Estimates, from a fitted model

Columns: ML-estimated bandgap [electron volts]; ML-estimated Young's modulus [gigapascals]; ML-estimated bulk modulus [GPa]; ML-estimated enthalpy of formation [eV/atom]; ML-estimated volume per atom [Å³]
ordered RbSe<sub>0.5</sub>S<sub>2.5</sub>W is 1.5, 31, 21.5, -0.94, 26.2
Cs<sub>2</sub>P<sub>2</sub>S<sub>6</sub> is 3.0, 14, 10.1, -0.87, 29.9
SrInSe3 is 2.0, 46, 37.7, -1.28, 28.1
NaTeO<sub>4</sub> is 3.3, 65, 46.9, -1.31, 13.37
Al<sub>0.02</sub>Ga<sub>0.98</sub>Cl<sub>3</sub> is 5.7, 12, 8.6, -1.39, 29.7
InV4Se8 is 0.18, 80, 79, -0.83, 20.5
SrFe0.1Cr1.9O4 is 2.4, 160, 138, -2.64, 12.28
Na2BeBr4 (space group Pnma) is 6.1, 20, 16.9, -1.64, 27.4
K<sub>3</sub>AlS<sub>3</sub> is 3.8, 26, 23.3, -1.54, 27.9
NaY(BrO3)4 is 5.2, 41, 29.9, -0.66, 15.39
P<sub>2</sub>Te<sub>5</sub> is 1.0, 27, 16.9, 0.08, 31.1
AlAs<sub>0.7</sub>Bi<sub>0.3</sub> is 1.3, 90, 68, -0.41, 24.9
Co(NOS)2 (space group C2/m) is 2.8, 36, 24.0, -0.35, 16.57
La0.96Ce0.04P3O9 is 7.9, 77, 67, -2.86, 13.75
Y<sub>2</sub>Se<sub>2</sub>(CN<sub>2</sub>) (space group P-3m1) is 2.8, 58, 64, -1.44, 20.5
InCuSeO0.03S0.97 is 1.2, 63, 62, -0.56, 22.5
CaPr<sub>2</sub>PtO<sub>5</sub> is 2.7, 150, 140, -2.93, 14.06
HfCd2Ag2S5 (space group C2/m) is 1.8, 58, 63, -0.85, 20.8
Cd<sub>3</sub>Bi<sub>2</sub>(SCl<sub>4</sub>)<sub>2</sub> is 3.1, 33, 30.0, -1.04, 25.4
Pd<sub>0.92</sub>Mn<sub>0.08</sub>N<sub>2</sub>O<sub>6</sub> is 2.2, 26, 21.8, -0.37, 12.92
K2Y3CuSe6 is 1.9, 63, 45.3, -1.80, 26.4
CsPdI1.56Br1.44 is 1.5, 15, 13.1, -1.00, 36.7
Al<sub>1.4</sub>Ga<sub>0.6</sub>O<sub>3</sub> (space group R-3c) is 7.5, 370, 237, -3.11, 8.83
Ge<sub>0.1493</sub>Sn<sub>0.8463</sub>Te (space group Fm-3m) is 0.20, 60, 38.5, -0.28, 31.0